Estimates from a network trained on simulations (not simulated directly)

ML-r2SCAN meta-GGA run on BaInNb2N5 (P2_1), Nb_N–N_Nb double antisite, charge: 0 finished: defect formation energy E_form of a closely spaced antisite pair = 7.70 eV
ML-r2SCAN meta-GGA run on Rb2SrUTe4 (001) surface (P2/m) finished: surface energy per unit area = 0.30 J/m²